Approximate values: calculated results with some random noise added.

Here the binding energy (positive if they attract) (Ca_Ga(0) + Fe_Ga(+1) → Ca_Ga–Fe_Ga(+1)) for Ca at the Ga position neighboring Fe at the Ga position (CaGa–FeGa) in β-gallia is given by approximate hybrid DFT (HSE06) as 0.50 eV.
What does approximate hybrid DFT (HSE06) give for the binding energy (positive if they attract) (Ge_Si(-2) + Mg_Si(-2) → Ge_Si–Mg_Si(-4)) of Ge on Si's site next to Mg on Si's site in beta-Si3N4 (P63/m) (remark: Ge_Si–Mg_Si(-4) has rearranged away from the named sites; some electrons of Ge_Si–Mg_Si(-4) may be the host's own; Ge_Si–Mg_Si(-4) may not be converged)? -1.11 eV.
What does approximate hybrid DFT (HSE06) give for the binding energy (positive if they attract) (Fermi level at the conduction band's bottom) of B at the C position neighboring a C monovacancy (BC–VC) in 3C-silicon carbide? about 0.64 eV.
The short answer is that the approximate hybrid DFT (HSE06) binding energy (positive if they attract) (Mg_Zr(-2) + Nb_Zr(0) → Mg_Zr–Nb_Zr(-2)) for Mg at the Zr position neighboring Nb at the Zr position (MgZr–NbZr) in baddeleyite (zirconium oxide) is about -0.12 eV.
As for P at the Si position neighboring a Zr monovacancy (PSi–VZr) in zircon-type ZrSiO4 (remark: P_Si–v_Zr can rearrange into a lower defect), the binding energy (positive if they attract) (P_Si(+1) + v_Zr(-2) → P_Si–v_Zr(-1)) with approximate PBE0 comes out at 1.10 eV.
For a system consisting of a vacancy of Se next to a vacancy of W in 2H-WSe2 (P63/mmc) (remark: v_Se–v_W(-3) may not be converged), the approximate hybrid DFT (HSE06) binding energy (positive if they attract) (Fermi level at the conduction band's bottom) is about 1.5 eV.
With the approximate hybrid DFT (HSE06) functional, the binding energy (positive if they attract) (Fermi level at the host's own trapped hole's level) for Si on La's site next to Sr on La's site in hexagonal La2O3 (P-3m1) (remark: the host may rearrange around Si_La–Sr_La(+2); the host may rearrange around Sr_La(+1)) works out to about 0.80 eV.
For Ca on Al's site next to Mg on Al's site in alpha-Al2O3 (R-3c), the binding energy (positive if they attract) (Ca_Al(0) + Mg_Al(0) → Ca_Al–Mg_Al(0)) expected from approximate hybrid DFT (HSE06) is about 0.9 eV.
In the case of vanadium (V, which isn't a vacancy) on Si's site next to interstitial F in 4H-SiC (P63mc), the binding energy (positive if they attract) (vanadium_Si(-1) + F_i(-1) → vanadium_Si–F_i(-2)) from approximate DFT (r2SCAN) is 0.3 eV.
What does approximate hybrid DFT (HSE06) give for the binding energy (positive if they attract) (La_Zr(0) + La_Zr(0) → La_Zr–La_Zr(0)) of La at the Zr position neighboring La at the Zr position (LaZr–LaZr) in ordered Hf0.5Zr0.5O2 (Pc, ordered arrangement of the alloy atoms) (remark: La_Zr–La_Zr(0) has rearranged away from the named sites; the host may rearrange around La_Zr–La_Zr(0))? 1.2 eV.
